Estimates from a network trained on simulations for materials that may not exist (not simulated directly)

[ML-r2SCAN] Sr3PtTi2 (P4mm): unscreened plasma frequency = 2.09 eV
[an ML model of a dielectric-dependent hybrid with spin–orbit coupling] lead titanate/Ba0.5Sr0.5TiO3 heterojunction, pseudomorphic on NaNbO3(001) (remark: this method failed a lab check): band offset CBM(second layer) − CBM(first layer) = 0.00 eV
[ML-HSEsol] Mg3VS4 (P-6m2): ΔE_f = -1.55 eV per atom
[ML-r2SCAN] IrCr2ScB (P4/mmm): unscreened plasma frequency = 2.80 eV
[ML-r²SCAN on a learned potential's paths] Ru2Pd2Mn3La (Pmmm), ruthenium vacancy diffusion, path: the easiest: migration barrier E_m = 1.82 eV
[ML-r2SCAN] YSi2 (P6/mmm): ΔE_f = -0.51 eV per atom
[ML-r²SCAN with HSE06 band edges] BiScO4 (Cmmm), Sn on Bi's site (remark: further charges may be stable): (0/−1) level relative to the valence band maximum = 0.68 eV
[ML-r²SCAN+rVV10] a-In0.39Ge0.2Te0.41 (remark: a learned potential made the glass): density = 5.93 g/cm3
[ML-r²SCAN+D3] amorphous As25Ga15S51Se9 (remark: a learned potential made the glass): predicted band gap excluding tail states = 1.78 eV
[ML-r²SCAN and r²SCAN+rVV10] K2SrHfS4 (C2/c): ε_inf = 4.17
[ML-r²SCAN+rVV10] Sc3BiTe6 (Pm) (remark: without LO-TO splitting): top zone-centre optical mode = 243 1/cm
[ML-r²SCAN+rVV10 with HSE06 band edges] InBe2LiS4 (I-42m), indium-on-beryllium antisite defect, at the allowed chemical potentials that minimize its formation energy (remark: further charges may be stable): defect formation energy with E_F halfway between the VBM and CBM = 0.04 eV